Si0.94Zr0.06O0.669N0.887 glass / ML-r²SCAN with HSE06's shift (remark: a learned potential made the glass; this method failed a lab check) / predicted Tauc optical gap 3.9 eV
Sb36In19Te45 glass / ML-r²SCAN with HSE06's shift (remark: a learned potential made the glass; this method failed a lab check) / predicted Tauc optical gap 0.4 eV
75HfO2-25BaO glass (mol%) / ML-r²SCAN with HSE06's shift (remark: a learned potential made the glass; this method failed a lab check) / predicted Tauc optical gap 5.5 eV
amorphous Al70B16Mg14 oxynitride with 9% N / ML-r²SCAN with HSE06's shift (remark: a learned potential made the glass; this method failed a lab check) / predicted Tauc optical gap 5.3 eV
51TiO2-26PbO-23ZrO2 glass (mol%) / ML-r²SCAN with HSE06's shift (remark: a learned potential made the glass; this method failed a lab check) / predicted Tauc optical gap 3.7 eV
65HfO2-33SiO2-2MgO glass (mol%) / ML-r²SCAN with HSE06's shift (remark: a learned potential made the glass; this method failed a lab check) / predicted Tauc optical gap 5.8 eV
Sb51As18Te31 glass / ML-r²SCAN with HSE06's shift (remark: a learned potential made the glass; this method failed a lab check) / predicted Tauc optical gap 0.4 eV
Si0.86La0.14O1.428N0.335 glass / ML-r²SCAN with HSE06's shift (remark: a learned potential made the glass; this method failed a lab check) / predicted Tauc optical gap 5.6 eV
amorphous Sb13Te80Se7 / ML-r²SCAN with HSE06's shift (remark: a learned potential made the glass; this method failed a lab check) / predicted Tauc optical gap 0.5 eV
75.7HfO2-13Al2O3-11.3SrO glass (mol%) / ML-r²SCAN with HSE06's shift (remark: a learned potential made the glass; this method failed a lab check) / predicted Tauc optical gap 5.6 eV
Ge57Si21Se22 glass / ML-r²SCAN with HSE06's shift (remark: a learned potential made the glass; this method failed a lab check) / predicted Tauc optical gap 0.7 eV
41.8P2O5-58.2HfO2 glass (mol%) / ML-r²SCAN with HSE06's shift (remark: a learned potential made the glass; this method failed a lab check) / predicted Tauc optical gap 6.4 eV
Si0.84Al0.16O0.713N0.804 glass / ML-r²SCAN with HSE06's shift (remark: a learned potential made the glass; this method failed a lab check) / predicted Tauc optical gap 5.2 eV
amorphous In78Ca22 oxynitride with 37% N / ML-r²SCAN with HSE06's shift (remark: a learned potential made the glass; this method failed a lab check) / predicted Tauc optical gap 1.8 eV
AlO1.245N0.17 glass / ML-r²SCAN with HSE06's shift (remark: a learned potential made the glass; this method failed a lab check) / predicted Tauc optical gap 5.0 eV
amorphous Si49Co48Ta3 oxide / ML-r²SCAN with HSE06's shift (remark: a learned potential made the glass; this method failed a lab check) / predicted Tauc optical gap 4.3 eV
amorphous Ti53Zr30Fe17 oxide / ML-r²SCAN with HSE06's shift (remark: a learned potential made the glass; this method failed a lab check) / predicted Tauc optical gap 4.1 eV
37SiO2-33ZrO2-30TiO2 glass (mol%) / ML-r²SCAN with HSE06's shift (remark: a learned potential made the glass; this method failed a lab check) / predicted Tauc optical gap 4.5 eV
amorphous As74Si26 oxide / ML-r²SCAN with HSE06's shift (remark: a learned potential made the glass; this method failed a lab check) / predicted Tauc optical gap 4.8 eV
Sn5Te81Se14 glass / ML-r²SCAN with HSE06's shift (remark: a learned potential made the glass; this method failed a lab check) / predicted Tauc optical gap 0.4 eV
Al0.64Mg0.19La0.17O0.603N0.535 glass / ML-r²SCAN with HSE06's shift (remark: a learned potential made the glass; this method failed a lab check) / predicted Tauc optical gap 4.0 eV
Ge27Te66Se7 glass / ML-r²SCAN with HSE06's shift (remark: a learned potential made the glass; this method failed a lab check) / predicted Tauc optical gap 0.6 eV
amorphous Si89Y6Al5 oxynitride with 60% N / ML-r²SCAN with HSE06's shift (remark: a learned potential made the glass; this method failed a lab check) / predicted Tauc optical gap 4.8 eV
82SiO2-9.3Na2O-8.7MgO glass (mol%) / ML-r²SCAN with HSE06's shift (remark: a learned potential made the glass; this method failed a lab check) / predicted Tauc optical gap 6.5 eV